A fitted model's guesses for real and hypothetical materials (not simulated directly)

crystal; symmetry; method; clamped-ion polarisability [Å³ per formula unit]
Cd₄Mg₃Ge₃O₁₂Se; P4̄3n; ML-r²SCAN; 39